* cesium rubidium oxide CsRbO (space group No. 139), O_i defect: ML-r2SCAN+rVV10 with HSE06 band edges (remark: further charges may be stable) (−/0) level relative to the valence band maximum 1.6 eV
* zinc indium aluminum telluride ZnInAlTe4 (space group No. 82), Al_In defect: ML-r2SCAN+rVV10 with HSE06 band edges (remark: further charges may be stable) (−/0) level relative to the valence band maximum 2.0 eV
* Ba5Si2N6 (space group No. 19), K_Ba defect: ML-HSE06 (remark: further charges may be stable) (−/0) level relative to the valence band maximum 0.5 eV
* Rb10U3In2PbO18 (space group No. 8), Nb_U defect: ML-DD-RSH-CAM (remark: further charges may be stable) (−/0) level relative to the valence band maximum 2.2 eV